Approximate values from a learned model for real and hypothetical materials (not first-principles results):

compound, space group, method, remark, result
Rb4HgF6, R-3c, ML-r²SCAN+rVV10, -, E_form -2.60 eV/atom
AgAuBi6, R-3, ML-r²SCAN+rVV10, -, E_form 0.10 eV/atom
a-La0.69Ti0.19Sr0.12O1.535, -, ML-DFT-r2SCAN, a learned potential made the glass, static relative permittivity 23.5
Cs4Pb7Se4SO20, P42/n, ML-DFT-r2SCAN, -, static relative permittivity 17.1
ScVGe3, P6_3/mmc, ML-DFT-PBEsol, -, predicted band gap 0.00 eV
junction between InxGa1−xAs (x = 0.1875) and AlxGa1−xP (x = 0.1875) on a (001) GaP substrate, -, ML-HSE06 + spin-orbit coupling, this method failed a lab check, ΔE_v (first layer relative to the second layer) 0.92 eV
rhombohedral MoS2 (0001) covered by monoclinic Cu2SiSe3 (010), -, ML-r²SCAN+rVV10 with HSE06 band edges, -, ΔE_v (film relative to the substrate) 0.04 eV
WSi2 (110)/monolayer BiOCl junction, -, ML-r²SCAN+rVV10, -, work of separation without relaxation 0.50 J/m^2
monoclinic TaAs2 (20-1) contact to cubic Xe (100), -, ML-r²SCAN+rVV10 with HSE06 band edges, this method failed a lab check, n-type Schottky barrier 3.94 eV
hexagonal NiAs (10-10) contact to tetragonal CdAs2 (110), -, ML-r²SCAN+rVV10 with HSE06 band edges, this method failed a lab check, n-type Schottky barrier 0.33 eV
ScInAg6S6, R3m, ML-DFT-r2SCAN, -, static relative permittivity 12.2
In0.75Al0.25As/Zn0.6875Cd0.3125Se0.75Te0.25 on InP(001), -, ML-HSE06 + spin-orbit coupling, this method failed a lab check, ΔE_v (first layer relative to the second layer) 0.44 eV